Estimated by a model fitted to DFT

Crystal & Theory & Remark & Interfacial work of separation [J/m^2] \\
\hline
Be(0001)/Ag$_3$AsS$_4$(010) stack & surrogate r²SCAN+rVV10 & this method failed a lab check: work of separation & 1.5 \\
VFeSb(110)/tetragonal PbTiO$_3$(100) stack & surrogate r²SCAN+rVV10 & - & 1.6 \\
Ni(001) deposited on C(110) (diamond type) & surrogate r²SCAN+rVV10 & this method failed its lab check & 4.7 \\
Nb$_5$N$_6$(0001)/Ti$_6$O(0001) stack & surrogate r²SCAN+rVV10 & - & 4.9 \\
Pd$_3$B(001)/V$_6$Si$_5$(011) stack & surrogate r²SCAN+rVV10 & - & 3.4 \\
Fm-3m ScB12(111) on P4/nmm CaHCl(001) & surrogate r²SCAN+rVV10 & this method failed a lab check: work of separation & 0.3 \\
Cmmm Ta5B6(010) on I41md TaP(001) & surrogate r²SCAN+rVV10 & - & 5.5 \\
NbSe$_2$(0001)/Pt$_2$Ge$_3$(100) stack & surrogate r²SCAN+rVV10 & - & 1.7 \\
P63/mmc Be(10-11) on P63/mmc Sr(10-10) & surrogate r²SCAN+rVV10 & - & 1.7 \\
C2/c LaNbO4(110) on P-3m1 CaMg2As2(10-11) & surrogate r²SCAN+rVV10 & - & 0.8 \\
Pm-3m CoAl(110) on Pnma YScO3(001) & surrogate r²SCAN+rVV10 & this method failed a lab check: work of separation & 1.6 \\
P63/mmc Ti2AlC(0001) on P-3m1 BaMg2Sb2(0001) & surrogate r²SCAN+rVV10 & this method failed a lab check: work of separation & 2.3 \\